Task: estimate the ML-r2SCAN+rVV10 with HSE06 band edges result for a film of SrSi6N8 (100) on trigonal SiO2 (01-11).
Answer: conduction band offset ΔEc (positive if lower in SiO2) -1.0 eV

Task: estimate the ML-r2SCAN with HSE06 band edges result for the point defect Co_{Ni} in triclinic Gd4Ni2O16SiZr3 in P-1 (in the growth that favours it most) (remark: further charges may be stable).
Answer: formation energy E_f of the defect with charge -1 for a Fermi level at the top of the valence band 4.1 eV

Task: estimate the ML-r2SCAN+rVV10 result for TiN(001) on BaWO4(001) (scheelite structure) (remark: this method failed a lab check).
Answer: contact angle 126 deg

Task: estimate the ML-r2SCAN result for cubic IrPdSiY in F-43m.
Answer: absorptive part of the interband relative permittivity at 1.5 eV 16

Task: estimate the ML-r2SCAN+U result for orthorhombic CuMoO3 in C2221.
Answer: largest gap in the vibrational density of states (VDOS) 28 1/cm

Q: What does ML-r2SCAN give for LaRhGa2 in Cmcm?
A: The Young modulus is 67 GPa.

Task: estimate the ML-r2SCAN result for Mg12In6CuAg2Rh6 in P3m1.
Answer: mean acoustic wave velocity 2.5 km/s

Q: What does ML-r2SCAN give for tetragonal MoO6YZn2 in P42/n?
A: The atomic volume is 12 Å3/atom.